Machine-learning estimates, not calculations

C on B's site next to Zn on B's site in h-BN was studied in ML-HSE06, where its E_bind for (C_B–Zn_B) (q = 0) from C_B (q = +1) + Zn_B (q = -1) (energy released on pairing) equals 1.65 eV. Within ML-estimated HSE06, Pt on Si's site next to interstitial Cu in diamond cubic Si (space group Fd-3m) is found to have an E_bind for neutral defects (energy released on pairing) of 1.04 eV. Within ML-HSE06, the (Lu_Hf–Ba_Hf) defect complex in HfO2 (space group Pca21) is found to have an E_bind for E_F at the CBM (energy released on pairing) of -0.24 eV. Within ML-HSE06, the (Ni_i–H_C) defect complex in C (space group Fd-3m) is found to have an E_bind for E_F at the VBM (energy released on pairing) of 3.86 eV. Within estimated HSE06, Fe on Ge's site next to a vacancy of Ge in alpha-quartz GeO2 (space group P3121) is found to have an E_bind for E_F at the CBM (energy released on pairing) of -1.31 eV. Ag on Ce's site next to interstitial Ce in ceria (CeO2) (space group Fm-3m) was studied in ML-predicted HSE06, where its E_bind for (Ag_Ce–Ce_i) (q = +1) from Ag_Ce (q = -2) + Ce_i (q = +3) (energy released on pairing) equals 2.12 eV. Within ML-estimated HSE06, the (Sc_Al–N_O) defect complex in α-Al2O3 is found to have an E_bind for neutral defects (energy released on pairing) of 0.1 eV. The (K_i–Ga_i) defect complex in cubic GaAs was studied in surrogate HSE06, where its E_bind for (Ga_i–K_i) (q = +2) from Ga_i (q = +1) + K_i (q = +1) (energy released on pairing) equals -0.07 eV. N on O's site next to interstitial Na in wurtzite ZnO (space group P63mc) was studied in ML-estimated HSE06, where its E_bind for E_F at the CBM (energy released on pairing) equals 0.67 eV. Within surrogate HSE06, Ga on Zr's site next to P on Hf's site in HfZrO4 (space group Pc) (an ordered alloy) is found to have an E_bind for (Ga_Zr–P_Hf) (q = -4) from Ga_Zr (q = -1) + P_Hf (q = -3) (energy released on pairing) of 0.02 eV. The (H_i–S_N) defect complex in sinoite (Si2N2O) was studied in ML-predicted HSE06, where its E_bind for E_F at the VBM (energy released on pairing) equals -0.68 eV. The (Mn_Ga–Hf_Ga) defect complex in wurtzite GaN (space group P63mc) was studied in ML-estimated HSE06, where its E_bind for (Hf_Ga–Mn_Ga) (q = 0) from Hf_Ga (q = +1) + Mn_Ga (q = -1) (energy released on pairing) equals 0.62 eV. The (V_B–Sc_B) defect complex in cubic BAs was studied in ML-HSE06, where its E_bind for E_F at the CBM (energy released on pairing) equals 0.75 eV. The (H_i–Cu_i) defect complex in molybdenite (MoS2) (space group P63/mmc) was studied in ML-HSE06, where its E_bind for (Cu_i–H_i) (q = +2) from Cu_i (q = +1) + H_i (q = +1) (energy released on pairing) equals -0.27 eV. Within ML-predicted HSE06, K on Si's site next to Sb on Si's site in alpha-quartz SiO2 (space group P3221) is found to have an E_bind for (K_Si–Sb_Si) (q = -2) from K_Si (q = -3) + Sb_Si (q = +1) (energy released on pairing) of 2.8 eV. The (Na_Sn–C_O) defect complex in α-SnO was studied in ML-predicted HSE06, where its E_bind for (C_O–Na_Sn) (q = -1) from C_O (q = 0) + Na_Sn (q = -1) (energy released on pairing) equals -0.08 eV. The (N_P–Hf_In) defect complex in zinc-blende InP was studied in ML-estimated HSE06, where its E_bind for neutral defects (energy released on pairing) equals 0.05 eV. Within ML-HSE06, the (Ni_i–F_i) defect complex in A-La2O3 is found to have an E_bind for (F_i–Ni_i) (q = +2) from F_i (q = 0) + Ni_i (q = +2) (energy released on pairing) of 0.59 eV. Interstitial Cu next to interstitial Mn in monoclinic ZrO2 (space group P21/c) was studied in ML-predicted HSE06, where its E_bind for (Cu_i–Mn_i) (q = +2) from Cu_i (q = +1) + Mn_i (q = +1) (energy released on pairing) equals 0.31 eV. Within ML-HSE06, the (Li_i–Ge_Ca) defect complex in cubic CaF2 is found to have an E_bind for neutral defects (energy released on pairing) of 2.32 eV. Within ML-estimated HSE06, the (N_i–Ta_C) defect complex in 4H-SiC (space group P63mc) is found to have an E_bind for (Ta_C–N_i) (q = +2) from Ta_C (q = +1) + N_i (q = +1) (energy released on pairing) of 0.43 eV. Within surrogate HSE06, Hf on Ti's site next to Y on Ti's site in tetragonal SrTiO3 (space group I4/mcm) is found to have an E_bind for neutral defects (energy released on pairing) of -0.19 eV. Sn on Ge's site next to interstitial Cr in diamond-cubic Ge (space group Fd-3m) was studied in estimated HSE06, where its E_bind for (Sn_Ge–Cr_i) (q = +1) from Sn_Ge (q = 0) + Cr_i (q = +1) (energy released on pairing) equals 0.08 eV. Si on S's site next to Y on W's site in 2H-WS2 (space group P63/mmc) was studied in ML-HSE06, where its E_bind for neutral defects (energy released on pairing) equals 0.97 eV.